A fitted model's guesses for real and hypothetical materials (not first-principles results):

ML-r2SCAN+rVV10 run on HgH32C28I3N2Cl3 (P-1) finished: CBM effective mass = 3.7 m_0